Neural-network predictions for possibly hypothetical materials:

When cubic AlO8Y4 (Pm-3m) is calculated with ML-r2SCAN, the D(EF) is 0.392 per eV per atom.